Formula  Theory  Remark  low-frequency dielectric constant
amorphous 39.9Y$_{2}$O$_{3}$–60.1HfO$_{2}$ (mol%)  ML-r2SCAN  a learned potential made the glass  19.1
amorphous Si$_{25}$S$_{6}$Se$_{69}$  ML-r2SCAN  a learned potential made the glass  5.79
amorphous Ge23Si24Se53  ML-r2SCAN  a learned potential made the glass  10.9
amorphous Si84Y16 oxynitride with 43% N  ML-r2SCAN  a learned potential made the glass  8.2
amorphous Hf71Ti21Y8 oxide  ML-r2SCAN  a learned potential made the glass  20.9
amorphous 54Al$_{2}$O$_{3}$–26Ta$_{2}$O$_{5}$–20La$_{2}$O$_{3}$ (mol%)  ML-r2SCAN  a learned potential made the glass  14.6
amorphous Si51Ni49 oxynitride with 8% N  ML-r2SCAN  a learned potential made the glass  7.06
amorphous Si74Mg18B8 oxynitride with 44% N  ML-r2SCAN  a learned potential made the glass  6.95
amorphous Ba93Sb7 oxide  ML-r2SCAN  a learned potential made the glass  17.6
amorphous 81.7ZrO$_{2}$–12.4Bi$_{2}$O$_{3}$–3Ta$_{2}$O$_{5}$–3Nb$_{2}$O$_{5}$ (mol%)  ML-r2SCAN  a learned potential made the glass  25.0
amorphous Si$_{41}$C$_{57}$H$_{2}$ (2.329 g/cc)  ML-r2SCAN  a learned potential made the glass  11.0
amorphous B$_{17}$Se$_{52}$Zn$_{31}$  ML-r2SCAN  a learned potential made the glass  10.4
amorphous Sb$_{40}$P$_{38}$S$_{22}$  ML-r2SCAN  a learned potential made the glass  28.3
amorphous 67.3Bi$_{2}$O$_{3}$–19.6Al$_{2}$O$_{3}$–13.1ZrO$_{2}$ (mol%)  ML-r2SCAN  a learned potential made the glass  22.3
amorphous 39.9Al$_{2}$O$_{3}$–25.2PbO–19.6BaO–15.4GeO$_{2}$ (mol%)  ML-r2SCAN  a learned potential made the glass  10.8
amorphous 40.7Al$_{2}$O$_{3}$–36.3Ta$_{2}$O$_{5}$–23SiO$_{2}$ (mol%)  ML-r2SCAN  a learned potential made the glass  10.5
amorphous Hf$_{0.91}$La$_{0.09}$O$_{0.957}$N$_{0.665}$  ML-r2SCAN  a learned potential made the glass  24.3
amorphous Te44Al34Ta22 oxide  ML-r2SCAN  a learned potential made the glass  14.0
amorphous Hf$_{0.45}$Al$_{0.42}$Si$_{0.13}$O$_{1.258}$N$_{0.355}$  ML-r2SCAN  a learned potential made the glass  14.0
amorphous Ga31Ti9Si60  ML-r2SCAN  a learned potential made the glass  17.7
amorphous In$_{0.59}$Si$_{0.41}$O$_{1.019}$N$_{0.458}$  ML-r2SCAN  a learned potential made the glass  13.4
amorphous 36.7Ga$_{2}$O$_{3}$–28.8SnO$_{2}$–27.3ZnO–7.2In$_{2}$O$_{3}$ (mol%)  ML-r2SCAN  a learned potential made the glass  13.1
amorphous Ge$_{31}$Ag$_{20}$Te$_{38}$Se$_{11}$  ML-r2SCAN  a learned potential made the glass  27.1
amorphous 52.6ZrO$_{2}$–17Nb$_{2}$O$_{5}$–30.4HfO$_{2}$ (mol%)  ML-r2SCAN  a learned potential made the glass  22.3